| Crystal | Symmetry | Method | Electron Fröhlich coupling constant |
|---|---|---|---|
| rhombohedral Sc21In8BiO46 | R-3, no. 148 | ML-r²SCAN | 2.70 |
| monoclinic Tl2Bi2O7 | C2, no. 5 | ML-r²SCAN | 1.63 |
| orthorhombic Rb2NaInP2 | Ibam, no. 72 | ML-r2SCAN+rVV10 and r2SCAN | 0.85 |
| monoclinic C12H8N4S | C2/c, no. 15 | ML-r²SCAN | 2.94 |
| tetragonal Na2NiH4 | I4/mmm, no. 139 | ML-r²SCAN | 2.20 |
| MgAl2Br8 | C2/c | ML-r2SCAN+rVV10 and r2SCAN | 1.59 |
| Cs2CdSiAg2Se2S3 | P-1 | ML-r²SCAN | 1.73 |
| orthorhombic K2Mg3S4 | Ibam, no. 72 | ML-r²SCAN | 2.24 |
| trigonal Rb3LuSb2O6 | P-3m1, no. 164 | ML-r²SCAN | 3.16 |
| monoclinic La3Y2ScPo9 | Cm, no. 8 | ML-r2SCAN+rVV10 and r2SCAN | 1.02 |
| SrLaAlS4 | P21 | ML-r²SCAN | 2.49 |
| Sr3In2N4 | C2/c | ML-r²SCAN | 0.76 |
| monoclinic AgGaSeS | Cc, no. 9 | ML-r²SCAN | 0.340 |
| monoclinic NaNb4N7 | C2/c, no. 15 | ML-r²SCAN | 1.20 |
| rhombohedral TlErTe2 | R-3m, no. 166 | ML-r2SCAN+rVV10 and r2SCAN | 1.58 |
| orthorhombic SeH4Al(CO3)(OH)2 | Pnma, no. 62 | ML-r2SCAN+rVV10 and r2SCAN | 6.2 |
| monoclinic ordered Ba1.5Ca0.5MgF6 | C2/c, no. 15 | ML-r²SCAN | 4.8 |
| Mg3In2S6 | R3 | ML-r2SCAN+rVV10 and r2SCAN | 0.99 |
| Ca3Al3TeAsN4 | Pnnm | ML-r²SCAN | 1.21 |
| monoclinic AgNb(PO4)2 | C2/m, no. 12 | ML-r²SCAN | 4.9 |
| RbClO4 | I41/amd | ML-r²SCAN | 4.7 |
| orthorhombic ordered Hg0.5Zn0.5O | Pna21, no. 33 | ML-r²SCAN | 1.04 |
| monoclinic CTeO4 | P21/c, no. 14 | ML-r²SCAN | 3.64 |
| Ba5Ta2MnO12 | P212121 | ML-r²SCAN | 9.4 |
| Sr5Mg5S4N4 | Pna21 | ML-r²SCAN | 1.50 |
| orthorhombic NH4LiBeF4 | Pna21, no. 33 | ML-r²SCAN | 4.7 |
| monoclinic Ca3Sc2P4 | C2/c, no. 15 | ML-r²SCAN | 1.84 |
| triclinic Rb2ZnSb(SH)S3 | P-1, no. 2 | ML-r²SCAN | 3.13 |
| rhombohedral silicon sesquioxide | R-3, no. 148 | ML-r2SCAN+rVV10 and r2SCAN | 2.57 |
| Rb2GeO3 | C2/m | ML-r²SCAN | 3.45 |
| trigonal Ag3Mg2SbO6 | P3112, no. 151 | ML-r²SCAN | 0.83 |
| rhombohedral NaSr3SbTe6 | R-3c, no. 167 | ML-r²SCAN | 0.89 |